* MoTa₃O₃ [Cmcm]: ML-r²SCAN Debye temperature of the mean phonon frequency 547 K
* Ga₂PdCa₂ [C2/m]: ML-r²SCAN rms Fermi velocity 4.35 ×10⁵ m/s